TbFeCoSi$_{2}$Ru$_{3}$ (R3m, rhombohedral) / ML-r2SCAN meta-GGA / volume 14.6 Å³ per atom
Ce$_{2}$S$_{5}$ (C2/m, monoclinic) / ML-r²SCAN+rVV10 / volume 23.6 Å³ per atom